ML-r2SCAN+rVV10 gives orthorhombic ZnGeN2(010)/L12 NbIr3(100), coincidence cell 2 (remark: this method failed a lab check) a work of separation of 4.1 J/m².
ML-r2SCAN+rVV10 gives I-4 ZnAl2Te4(100) on Fd-3m La2Zr2O7(110) (remark: this method failed a lab check) a work of separation of 0.2 J/m².
ML-r2SCAN+rVV10 gives rhombohedral As(0001)/trigonal MgI2(0001) (remark: this method failed a lab check) a work of separation of 0.2 J/m².
ML-r2SCAN+rVV10 predicts that orthorhombic MoP2(010)/α-V3S(110) (remark: this method failed a lab check) has a work of separation of 2.5 J/m².
ML-r2SCAN+rVV10 gives cubic SrHg(110)/hexagonal CuAlO2(10-10), coincidence cell 2 (remark: this method failed a lab check) a work of separation of 1.0 J/m².
ML-r2SCAN+rVV10 predicts that C2/m TaAs2(10-1) on Fm-3m Cu(100) (remark: this method failed a lab check) has a work of separation of 2.1 J/m².
ML-r2SCAN+rVV10 predicts that trigonal TiTe2(0001)/cubic InP(100), coincidence cell 2 (remark: this method failed a lab check) has a work of separation of 0.4 J/m².
ML-r2SCAN+rVV10 gives Fm-3m Ir(100) on P-1 CaGe2O5(10-1) (remark: this method failed a lab check) a work of separation of 1.7 J/m².
ML-r2SCAN+rVV10 predicts that cubic Si(110)/orthorhombic CaBr2(010) (remark: this method failed a lab check) has a work of separation of 0.6 J/m².
ML-r2SCAN+rVV10 gives Pm-3m SrTiO3(100) on Fm-3m SnTe(100) (remark: this method failed a lab check) a work of separation of 0.6 J/m².
ML-r2SCAN+rVV10 predicts that cubic VN(100)/fluorite-type NiSi2(110) (remark: this method failed a lab check) has a work of separation of 1.4 J/m².
ML-r2SCAN+rVV10 gives cubic VN(100)/4H SiC(10-10) (remark: this method failed a lab check) a work of separation of 2.1 J/m².
ML-r2SCAN+rVV10 gives P4/nmm LaCuOS(001) on Pca21 Bi2MoO6(100) (remark: this method failed a lab check) a work of separation of 1.0 J/m².
ML-r2SCAN+rVV10 gives Pm-3m SrMg(110) on Im-3m Mo(110), fit 2 (remark: this method failed a lab check) a work of separation of 2.3 J/m².
ML-r2SCAN+rVV10 gives tetragonal MoO2(101)/orthorhombic MgSiN2(010) (remark: this method failed a lab check) a work of separation of 3.0 J/m².
ML-r2SCAN+rVV10 gives P-421c Pd4S(001) on F-43m InSb(111)A (remark: this method failed a lab check) a work of separation of 2.7 J/m².